Properties predicted by machine learning for known or invented materials (not calculations).

* Ga2TiO5 (Pnma): ML-r²SCAN mean linear thermal expansion at 300 K 6 ppm/K
* Hf3AlRh3 (Pmmm): ML-r²SCAN mean linear thermal expansion at 300 K 8 ppm/K
* Sc3VO6 (Ia-3): ML-r2SCAN, quasi-harmonic to first order mean linear thermal expansion at 300 K by r2SCAN 7 10⁻⁶/K
* Be6V4Ga3Ag3Se18 (P2_1): ML-r²SCAN mean linear thermal expansion at 300 K 8 ppm/K
* Ti2HfC3 (I4/mmm): ML-r2SCAN, quasi-harmonic to first order mean linear thermal expansion at 300 K by r2SCAN 6 10⁻⁶/K
* Ba2Zn6InGa3Rh6 (Cmmm): ML-r2SCAN, quasi-harmonic to first order mean linear thermal expansion at 300 K by r2SCAN 13 10⁻⁶/K
* Zr2Al3SiGe6 (P21/m): ML-r²SCAN mean linear thermal expansion at 300 K 11 ppm/K
* CaIn2O4 (calcium indium oxide) (P4_122): ML-r²SCAN mean linear thermal expansion at 300 K 6 ppm/K
* Zn4CdSe5 (P3m1): ML-r2SCAN, quasi-harmonic to first order mean linear thermal expansion at 300 K by r2SCAN 7 10⁻⁶/K
* MgBeO2 (I-42d): ML-r2SCAN, quasi-harmonic to first order mean linear thermal expansion at 300 K by r2SCAN 5 10⁻⁶/K
* Sr4GaCu3Ag4 (P3m1): ML-r2SCAN, quasi-harmonic to first order mean linear thermal expansion at 300 K by r2SCAN 19 10⁻⁶/K
* CaBiO3 (P2_1/c): ML-r²SCAN mean linear thermal expansion at 300 K 11 ppm/K
* InFe2Sb3 (P6_3/mmc): ML-r2SCAN, quasi-harmonic to first order mean linear thermal expansion at 300 K by r2SCAN 16 10⁻⁶/K
* Ge2SiP (P6_3/mmc): ML-r2SCAN, quasi-harmonic to first order mean linear thermal expansion at 300 K by r2SCAN 5 10⁻⁶/K
* TiNb2C (Cmmm): ML-r²SCAN mean linear thermal expansion at 300 K 5 ppm/K
* C7HClKNO4 (P2_1/c): ML-r²SCAN mean linear thermal expansion at 300 K 23 ppm/K
* MgSr7S8 (P4mm): ML-r²SCAN mean linear thermal expansion at 300 K 14 ppm/K
* Y2AlAg2S4 (Cm): ML-r2SCAN, quasi-harmonic to first order mean linear thermal expansion at 300 K by r2SCAN 13 10⁻⁶/K
* ScC (scandium monocarbide) (I4/mmm): ML-r2SCAN, quasi-harmonic to first order mean linear thermal expansion at 300 K by r2SCAN 7 10⁻⁶/K
* NiSi (Pnma): ML-r2SCAN, quasi-harmonic to first order mean linear thermal expansion at 300 K by r2SCAN 10 10⁻⁶/K
* Ba2LaMn3S7 (Pmmm): ML-r2SCAN, quasi-harmonic to first order mean linear thermal expansion at 300 K by r2SCAN 15 10⁻⁶/K
* Al8As7N (P1): ML-r²SCAN mean linear thermal expansion at 300 K 5 ppm/K
* La4TiS8 (R-3m): ML-r2SCAN, quasi-harmonic to first order mean linear thermal expansion at 300 K by r2SCAN 14 10⁻⁶/K
* LiCu3Ag12S8 (Pm): ML-r2SCAN+rVV10 mean linear thermal expansion at 300 K 18 ppm/K
* TiTaSbO6 (Cc): ML-r2SCAN, quasi-harmonic to first order mean linear thermal expansion at 300 K by r2SCAN 5 10⁻⁶/K
* TiLi4O2 (P4_2/mnm): ML-r2SCAN, quasi-harmonic to first order mean linear thermal expansion at 300 K by r2SCAN 23 10⁻⁶/K
* Ti2BeB3 (Imm2): ML-r2SCAN, quasi-harmonic to first order mean linear thermal expansion at 300 K by r2SCAN 6 10⁻⁶/K
* Bi3InSe (Pm-3m): ML-r2SCAN+rVV10, quasi-harmonic to first order mean linear thermal expansion at 300 K by r2SCAN 20 10⁻⁶/K
* MgPtP (Pnma): ML-r2SCAN, quasi-harmonic to first order mean linear thermal expansion at 300 K by r2SCAN 14 10⁻⁶/K
* MgZrRhTl (F-43m): ML-r2SCAN+rVV10 mean linear thermal expansion at 300 K 12 ppm/K
* ScCo3SiW9C7 (R3m): ML-r²SCAN mean linear thermal expansion at 300 K 6 ppm/K
* Cs8Ba2Hf3Ga3Au15 (I-4m2): ML-r2SCAN, quasi-harmonic to first order mean linear thermal expansion at 300 K by r2SCAN 20 10⁻⁶/K